{"formula": "MgBi₂S₄", "sg": "Fd-3m, cubic", "case": "for T = 300 K", "xc": "ML-r²SCAN", "isotopically pure lattice thermal conductivity [W/(m K)]": 3.00}